Calculated results with some random noise added

[approximate HSE06] 4H-SiC, 1NN complex of Si substituting for C with the Ti_Si substitutional defect: binding energy (positive if they attract) (Si_C(+1) + Ti_Si(0) + 2 h⁺ → Si_C–Ti_Si(+3)) = 0.85 eV
[approximate HSE06] wurtzite GaN, carbon replacing a gallium atom paired with fluorine on the nitrogen site: binding energy (positive if they attract) (between neutral defects) = 1.84 eV
[approximate HSE06] HfO2 [Pca21], nearest-neighbour configuration of C at a site normally held by O and C at a site normally held by O (remark: a level of C_O–C_O may be missing): binding energy (positive if they attract) (C_O(-1) + C_O(-1) → C_O–C_O(-2)) = 3.64 eV
[approximate HSE06] monoclinic ZrO2 [P21/c], F on O's site next to Sc on Zr's site: pair binding energy for a Fermi level at mid-gap = 0.45 eV
[approximate HSE06] α-Al2O3 [R-3c], chlorine on the oxygen site paired with a V_Al vacancy (remark: Cl_O–v_Al can rearrange into a lower defect; v_Al can rearrange into a lower defect): neutral binding energy = 9.74 eV
[approximate HSE06] Si-I, sulfur on the silicon site paired with an antimony atom occupying a silicon site: binding energy, neutral complex from neutral partners = 1.04 eV
[approximate HSE06] rutile GeO2, complex of the Ge monovacancy and F occupying one O site at nearest-neighbour separation (remark: F_O–v_Ge(+2) can rearrange into a lower defect; the host may rearrange around F_O–v_Ge(+2); a lower state of F_O–v_Ge(+2) may be missing; F_O–v_Ge can rearrange into a lower defect; v_Ge(0) can rearrange into a lower defect; the host may rearrange around v_Ge(0); v_Ge can rearrange into a lower defect): binding energy (positive if they attract) (Fermi level at the valence band's top) = 1.83 eV